Estimated by a model fitted to DFT

When the Li_Hf-Cr_i complex in Hf0.5Zr0.5O2 in hafnia's polar orthorhombic form, with Hf and Zr in alternate (001) planes is calculated with ML-HSE06, the binding energy at E_F = the conduction band's bottom is -0.25 eV.
When a complex of S in place of one C atom and an extra, interstitial Fe atom in 4H-SiC is calculated with ML-predicted HSE06, the reaction energy gain for S_C(0) + Fe_i(0) → S_C–Fe_i(0) is 0.57 eV.
We ran ML-predicted HSE06 on a complex of a sodium interstitial and an oxygen interstitial in silicon and found that its binding energy (positive if they attract) (Na_i(+1) + O_i(0) → Na_i–O_i(+1)) is 0.35 eV.
We ran ML-estimated HSE06 on Cu on the Zr site next to a Mn_Zr substitution in monoclinic ZrO2 and found that its pair binding energy (Cu_Zr(-1) + Mn_Zr(+1) → Cu_Zr–Mn_Zr(0)) is 0.77 eV.
When B at an In site next to W on the In site in bixbyite In2O3 in Ia-3 is calculated with ML-predicted HSE06, the energy lowering upon pairing, B_In(0) + W_In(+3) → B_In–W_In(+3) is 0.6 eV.
When the 1NN complex of one Hf atom in place of a host Al atom with an interstitial Cr atom in α-Al2O3 is calculated with estimated HSE06, the binding energy (positive if they attract) (between neutral defects) is 1.49 eV.
When a nearest-neighbor pair of a Sc_Hf substitution and N substituting for O in m-HfO2 is calculated with ML-predicted HSE06, the fixed-charge binding energy (q = +5) is 1.49 eV.
When a nearest-neighbor pair of a chromium interstitial and a vacant oxygen site in beta-Ga2O3 in C2/m is calculated with surrogate HSE06, the Fermi-level-dependent binding energy at the host's own trapped hole's level is -1.51 eV.
When Sc substituting for Al beside Br substituting for N in wurtzite AlN is calculated with surrogate HSE06, the binding energy (positive if they attract) (Br_N(+1) + Sc_Al(0) → Br_N–Sc_Al(+1)) is 0.47 eV.
When calcium at a tin site next to indium replacing a tin atom in tetragonal rutile SnO2 is calculated with ML-estimated HSE06, the binding energy for E_F pinned at mid-gap is -0.29 eV.
When a complex of Hf at a Ga site and Si replacing an O atom in InGaZnO4 in P2/m (an ordered alloy) is calculated with estimated HSE06, the charge-neutral pair binding energy is 1 eV.
When the first-neighbour pair formed by the Nb_Mo substitutional defect and the Cl_i defect in 2H-MoS2 in P63/mmc is calculated with ML-HSE06, the binding energy (Fermi level at the valence band's top) is 0.78 eV.